Predictions of a model fitted to DFT for materials that may not exist (not first-principles results)

ML-r²SCAN+rVV10 run on Gd2F2At3Cl (space group P3m1) finished: V/N = 28.5 Å³/atom